## Ba2BiGa10 (I4/mmm, no. 139)
ML-r²SCAN results
modulus of rigidity (G): 25.4 GPa

## Sr2MnAl7V16Co4Sn4 (P4mm, no. 99)
ML-r²SCAN results
modulus of rigidity (G): 51 GPa

## PdCoSb3 (Cmc2_1, no. 36)
ML-r²SCAN results
modulus of rigidity (G): 51 GPa

## RuFe3(BO3)4 (C2, no. 5)
ML-r2SCAN+U results
modulus of rigidity (G): 84 GPa

## LaEu6Bi3C6O3 (Cc)
ML-r2SCAN+rVV10 results
modulus of rigidity (G): 25.7 GPa

## CuCoF3 (Pmn2_1, no. 31)
ML-r2SCAN+U results
modulus of rigidity (G): 16.0 GPa

## RhPd2Ir2 (I4/mmm, no. 139)
ML-r²SCAN results
modulus of rigidity (G): 126 GPa

## In4GePb3O14 (Fd-3m)
ML-r²SCAN results
modulus of rigidity (G): 72 GPa

## Co2CrGe (P6_3/mmc, no. 194)
ML-r²SCAN results
modulus of rigidity (G): 83 GPa

## Sc5Ta2B13 (Pm, no. 6)
ML-r²SCAN results
modulus of rigidity (G): 207 GPa

## Ba2KTcO6 (P2_1/c, no. 14)
ML-r²SCAN results
modulus of rigidity (G): 27.7 GPa

## Re3CoB3 (Cmcm)
ML-r²SCAN results
modulus of rigidity (G): 196 GPa

## Rb4Ni2S3O (P-1, no. 2)
ML-r2SCAN+rVV10 results
modulus of rigidity (G): 11.9 GPa

## BaGdTi2Si2N7 (I-4, no. 82)
ML-r²SCAN results
modulus of rigidity (G): 72 GPa

## Pt2PdAl2Si (P-4m2)
ML-r²SCAN results
modulus of rigidity (G): 43.2 GPa

## MgPd3Ag2 (P31)
ML-r²SCAN results
modulus of rigidity (G): 41.7 GPa